Crystal	Symmetry	Case	Theory	Surface energy per unit area [J m⁻²]
Sc2Ag2Te3S (11-2) surface	C2	-	ML-r2SCAN meta-GGA	0.34
Ta3Cu2Si3Ir3Pd (001) surface	P4/mmm	-	ML-r2SCAN meta-GGA	1.90
Ta3Nb2	I4/mmm	(001) surface	ML-r2SCAN meta-GGA	2.46
LiTlS (101) surface	Pmma	-	ML-r2SCAN meta-GGA	0.21
CaSiN2	Pna21	(010) surface	ML-r2SCAN meta-GGA	1.60
BeMgSn2As4	I-42m	(103) surface	ML-r2SCAN+rVV10	0.93
CI2Cl (110) surface	C2/m	-	ML-r2SCAN+rVV10	0.12
Ba3Ti2O6	I4/mmm	(101) surface	ML-r2SCAN meta-GGA	0.81
NaScTe2	R-3m	(10-14) surface	ML-r2SCAN meta-GGA	0.31
CaV3Te2Pb2S4	Pm	(10-2) surface	ML-r2SCAN meta-GGA	0.37
Nb4RuLaBa2O15 (001) surface	P4/mbm	-	ML-r2SCAN meta-GGA	1.08
CdNa2Si2S6 (010) surface	Cc	-	ML-r2SCAN meta-GGA	0.37
Sn3Pb5HfRb2Cs10S4 (01-3) surface	P-1	-	ML-r2SCAN+rVV10	0.25
AlTiScZr2Hf2 (001) surface	Pmmm	-	ML-r2SCAN meta-GGA	1.71
NdAgSe2 (10-11) surface	P6_3/mmc	-	ML-r2SCAN+rVV10	0.61
CdCaSe2 (120) surface	Pmn2_1	-	ML-r2SCAN+rVV10	0.54